Machine-learning estimates, not calculations

formula & functional & remark & work of separation [J m⁻²] \\
\hline
monoclinic SrBiO$_3$(011) covered by rhombohedral Ba$_3$Nb$_2$O$_8$(0001) & estimated r2SCAN+rVV10 & - & 1.1 \\
orthorhombic Pd$_3$S(001) covered by tetragonal V$_3$S(110) & estimated r2SCAN+rVV10 & - & 2.9 \\
orthorhombic BaI$_2$(100) covered by orthorhombic Pd$_7$Se$_4$(010) & estimated r2SCAN+rVV10 & this method failed a lab check: work of separation & 0.7 \\
tetragonal BiOF(001) covered by cubic MgIn$_2$S$_4$(100) & estimated r2SCAN+rVV10 & - & 0.4 \\